Estimated by a model fitted to DFT

Compound	Space group	System	Method	Remark	Result
cubic BN	F-43m	complex formed by an interstitial vanadium atom and a magnesium dopant on a boron site	surrogate hybrid DFT (HSE06)	shallow levels aren't counted	charge-state transition level (2+/+) under the CBM 3.76 eV
4H-SiC	-	complex of a Bi atom occupying a Si site and an extra, interstitial Si atom	estimated HSE06	shallow levels aren't counted	0/-1 level, VBM-referenced 2.59 eV